crystal	symmetry	method	figure of merit ρ$_{0λ}$ [×10⁻¹⁶ Ω m²]
NbAu$_{6}$Al	P4/mmm	ML-DFT-r2SCAN	15
Sc$_{8}$AlSi$_{3}$Sb$_{4}$	I4/mmm	ML-DFT-r2SCAN	40
Ba6Pt3Au	P21/m	ML-DFT-r2SCAN	50
HfNi$_{12}$GeRh$_{2}$	P3m1	ML-DFT-r2SCAN	14
BaSrTl10	Pmmm	ML-DFT-r2SCAN	19
Y$_{28}$Pd$_{3}$Au$_{9}$	P1	ML-DFT-r2SCAN	46
Ta$_{2}$CoSn$_{10}$Sb$_{5}$Au$_{6}$	P$\bar{4}$m2	ML-DFT-r2SCAN	34
Y$_{10}$Mg$_{30}$Zn$_{4}$In$_{3}$Cu$_{6}$	Cmmm	ML-DFT-r2SCAN	23
TiRh$_{5}$Ga$_{4}$	P4/mmm	ML-DFT-r2SCAN	17
La$_{4}$CuAl$_{3}$	P4/mmm	ML-DFT-r2SCAN	21
Ge$_{2}$Te$_{3}$	R$\bar{3}$m	ML-r²SCAN+rVV10	17
Zr$_{6}$CuAg$_{5}$	Cmmm	ML-DFT-r2SCAN	14
YNi9In2	R-3m	ML-DFT-r2SCAN	14
SrAg$_{3}$As$_{2}$	C2/m	ML-DFT-r2SCAN	47
LaPtAuSn$_{2}$	P2$_{1}$/m	ML-DFT-r2SCAN	17
Zr3Ir2Ni	Cmmm	ML-DFT-r2SCAN	10
In$_{2}$CuGa	P2$_{1}$/m	ML-DFT-r2SCAN	10
Ca$_{3}$In$_{3}$Ag$_{2}$Pt$_{4}$	I4/m	ML-DFT-r2SCAN	19
La$_{2}$Rh$_{2}$GeSi	P$\bar{6}$m2	ML-DFT-r2SCAN	15
Ti$_{6}$GaAg$_{5}$	P2/m	ML-DFT-r2SCAN	19
Al$_{4}$Co$_{3}$Si$_{16}$	P4/mmm	ML-DFT-r2SCAN	29
Pt3 V1 W1	Cmcm	ML-DFT-r2SCAN	17
La$_{4}$Rh$_{3}$Ga	Pmm2	ML-DFT-r2SCAN	23
MgIrPdSn	Pmm2	ML-DFT-r2SCAN	12